Surrogate-model predictions

crystal & method & remark & work of separation [J/m²] \\
\hline
monoclinic TaTe₂(201̄) grown on B2 PrHg(111) & surrogate r2SCAN+rVV10 & - & 1.43 \\
tetragonal Ti₂N(110) grown on cubic ErSb(100) & surrogate r2SCAN+rVV10 & - & 2.45 \\
Pmmn Cu3Al(100) on P4/mmm CoPt(001) & surrogate r2SCAN+rVV10 & - & 3.8 \\
Fm-3m ScB12(111) on Fm-3m Ni(110) & surrogate r2SCAN+rVV10 & - & 5.06 \\
body-centered cubic Ra(110) grown on tetragonal Pd₄S(100) & surrogate r2SCAN+rVV10 & - & 2.49 \\
hexagonal Zr(101̄0) grown on body-centered cubic W(110) & surrogate r2SCAN+rVV10 & - & 4.92 \\
Pm-3m VTc(110) on I4/m Nb5Te4(100) & surrogate r2SCAN+rVV10 & - & 1.55 \\
cubic CaO(100) grown on cubic PbS(100) & surrogate r2SCAN+rVV10 & - & 0.5 \\
R-3 ZnPdF6(0001) on R-3c TeO3(0001) & surrogate r2SCAN+rVV10 & - & 1.5 \\
MoO₂(010) (tugarinovite type)–Ga(010) interface & surrogate r2SCAN+rVV10 & this method has passed no lab check, and failed one on pairs that react & 1.36 \\
F-43m CdTe(100) on R-3 Y6WO12(01-12) & surrogate r2SCAN+rVV10 & - & 0.82 \\
Pmmn Cu3Ge(001) on P6/mmm CoSn(10-10) & surrogate r2SCAN+rVV10 & - & 3.04 \\